Estimated by a model fitted to DFT

At the ML-r²SCAN+rVV10 level, Cmmm Nb5B6(010) on P6222 TaGe2(10-10) shows a work of separation per unit area of 4.02 J/m^2.
According to ML-r²SCAN+rVV10, I41/amd YSi2(001) on P4/nmm LaSF(101) (remark: this method failed a lab check: work of separation) has a work of separation per unit area of 1 J/m^2.
At the ML-r²SCAN+rVV10 level, Ca2PI(10-14) [R-3m] with a NiB(010) [Cmcm] overlayer (remark: this method failed a lab check: work of separation) shows a work of separation per unit area of 1 J/m^2.
At the ML-r²SCAN+rVV10 level, P63/mmc Tc(10-11) on Pnma YCuS2(101) (remark: this method failed a lab check: work of separation) shows a work of separation per unit area of 2.02 J/m^2.
According to ML-r²SCAN+rVV10, InN(11-20) [P6_3mc] with a LaCuO2(01-12) [R-3m] overlayer has a work of separation per unit area of 1.03 J/m^2.
At the ML-r²SCAN+rVV10 level, Si(111) [Fd-3m] with a SrMg(111) [Pm-3m] overlayer (remark: this method failed a lab check: work of separation) shows a work of separation per unit area of 2.47 J/m^2.
At the ML-r²SCAN+rVV10 level, Ni3S2(10-11) [R32] with an Al(100) [Fm-3m] overlayer shows a work of separation per unit area of 2.03 J/m^2.
According to ML-r²SCAN+rVV10, NiMnSb(111) [F-43m] with a WC(11-20) [P-6m2] overlayer has a work of separation per unit area of 3.82 J/m^2.
According to ML-r²SCAN+rVV10, P212121 Ag2SiO3(010) on Pnma SrZrO3(001) has a work of separation per unit area of 1.34 J/m^2.
At the ML-r²SCAN+rVV10 level, La2BiO2(103) [I4/mmm] with a Sn(100) [I4_1/amd] overlayer shows a work of separation per unit area of 0.91 J/m^2.
At the ML-r²SCAN+rVV10 level, Ni(111) [Fm-3m] with a Nb3S4(11-20) [P6_3/m] overlayer shows a work of separation per unit area of 1.99 J/m^2.
According to ML-r²SCAN+rVV10, P-6m2 TaN(11-20) on C2/m Ca3V2O8(201) (remark: this method failed a lab check: work of separation) has a work of separation per unit area of 1.98 J/m^2.
According to ML-r²SCAN+rVV10, HfO2(11-1) [P2_1/c] with a Pd2Si(10-10) [P-62m] overlayer (remark: this method failed a lab check: work of separation) has a work of separation per unit area of 1.4 J/m^2.
According to ML-r²SCAN+rVV10, La2Sn2O7(100) [Fd-3m] with a GeS(001) [Pnma] overlayer has a work of separation per unit area of 1.71 J/m^2.
According to ML-r²SCAN+rVV10, LiGa(100) [Fd-3m] with a NbC(100) [Fm-3m] overlayer has a work of separation per unit area of 1.79 J/m^2.
According to ML-r²SCAN+rVV10, Im-3m Na(110) on Fd-3m Ge(100) (remark: this method failed a lab check: work of separation) has a work of separation per unit area of 1.66 J/m^2.